# Learned estimates of DFT results for materials that may not exist (not calculations)

1. ZnS0.25Se0.6875Te0.0625/Al0.75Ga0.25As on GaAs(110): ML-HSE06+SOC (remark: this method failed a lab check) ΔEv (ZnS0.25Se0.6875Te0.0625 relative to Al0.75Ga0.25As) -0.58 eV
2. Fe(110) deposited on NiSi(210): ML-r2SCAN+rVV10 (remark: this method failed a lab check) work of separation (WoS) 3.80 J/m2